Surrogate-model predictions

According to ML-estimated HSE06, a complex of interstitial sodium and carbon incorporated on the tungsten sublattice in 2H-tungsten diselenide (remark: shallow levels aren't counted) has a transition level above valence band (0/-1) of 0.52 eV. At the ML-estimated HSE06 level, a complex of interstitial nitrogen and a substitutional indium impurity in germanium-I shows a binding energy (positive if they attract) (Fermi level at the conduction band's bottom) of 0.15 eV. At the ML-predicted HSE06 level, Pd on Si's site next to interstitial C in diamond cubic Si (Fd-3m) shows a binding energy (positive if they attract) (Pd_Si(0) + C_i(0) → Pd_Si–C_i(0)) of 1.6 eV. According to ML-predicted r2SCAN, vacancy-assisted diffusion of substitutional silicon on oxygen sites in tetragonal STO (neutral charge state) has a migration barrier of 2.17 eV. According to estimated HSE06, P on Al's site next to P on O's site in α-Al2O3 (R-3c) (remark: shallow levels aren't counted) has a transition level above valence band (-1/-3) of 6.67 eV. At the surrogate HSE06 level, vacancy-assisted diffusion of substitutional zinc on titanium sites in anatase titania (6- charge state) shows a migration barrier of 2.09 eV. At the estimated HSE06 level, K on C's site next to N on C's site in 4H-SiC (P63mc) shows a binding energy (positive if they attract) (K_C(+1) + N_C(+1) → K_C–N_C(+2)) of 0.45 eV. At the ML-estimated HSE06 level, a complex of interstitial hydrogen and titanium incorporated on the hafnium sublattice in ferroelectric orthorhombic hafnia shows a binding energy (positive if they attract) (Ti_Hf(+1) + H_i(+1) → Ti_Hf–H_i(+2)) of 0.15 eV. At the ML-estimated HSE06 level, O on N's site next to interstitial Be in wurtzite GaN (P63mc) shows a binding energy (positive if they attract) (O_N(+1) + Be_i(+2) + 2 e⁻ → O_N–Be_i(+1)) of 0.04 eV. According to estimated HSE06, a complex of an oxygen vacancy and magnesium incorporated on the tin sublattice in rutile stannic oxide has a binding energy (positive if they attract) (Fermi level at mid-gap) of 2.32 eV. According to ML-HSE06, a complex of interstitial oxygen and fluorine incorporated on the sulfur sublattice in zincblende zinc sulphide (remark: shallow levels aren't counted) has a transition level above valence band (+1/-1) of 1.19 eV. At the ML-HSE06 level, Fe on Hf's site next to Ti on Hf's site in HfZrO4 (Pc) (an ordered alloy) (remark: shallow levels aren't counted) shows a transition level above valence band (0/-1) of 1.12 eV.